{"formula": "amorphous Nb44Ge28Y17Ti11 oxide", "xc": "ML-r²SCAN+rVV10", "remark": "a learned potential made the glass", "formation energy per atom (E_form) [eV/atom]": -2.76}